Wherever a method is named below, the value is a machine-learned estimate of what it would give, not a calculation or measurement. Some random noise has been added.

The short answer is that the ML-predicted DFT-HSE06 binding energy (positive if they attract) (between neutral defects) for a Ca–Cu defect pair (CaSi–CuSi) in zinc-blende SiGe (F-43m, cubic, compositionally ordered alloy) is 0.62 eV.
As for CoAl (110) on rutile-type TiO₂ (101) with 6.0e14 atoms/cm² of H trapped beneath the film (remark: this method failed a lab check: a work of adhesion's change between two substrates), the film-substrate work of separation (including relaxation, with the impurity remaining on the surface where it is more stable) with ML-predicted r²SCAN+rVV10 comes out at 1.11 J/m2.
Q: What is the ML-predicted r²SCAN+rVV10 film-substrate work of separation (including relaxation, with the impurity remaining on the surface where it is more stable) for the interface between NiAl (110) and ZrSi (111) containing 1.0e15 atoms/cm² of Zr (remark: this method has passed no lab check, and failed one on pairs that react)? A: 3.3 J/m2.
Turning to Pd (111) on BeAl₂O₄ (100) with 1.2e15 atoms/cm² of C trapped beneath the film (remark: this method failed a lab check: a work of adhesion's change between two substrates), the ML-predicted r²SCAN+rVV10 work of separation amounts to 0.9 J/m2.
Within ML-predicted DFT-r2SCAN, the segregation energy (best interface site versus semiconductor bulk, negative values favour pile-up) for Cu at an interstitial site at the buried interface of La-covered Si (001) (remark: an idealized interface) comes to about -1.4 eV.
Entry for a single B2V defect in diamond-cubic Ge with interstitial H attached (remark: all defects neutral): ML-predicted DFT-HSE06 incremental interstitial binding energy = 2.9 eV.
Applied to Au (111) on B-terminated ReB₂ (0001) with C impurities at 3.9e14 cm⁻² between them (remark: not checked against measurements), ML-predicted DFT-r2SCAN gives the relaxed work of adhesion as 0.4 J/m2.
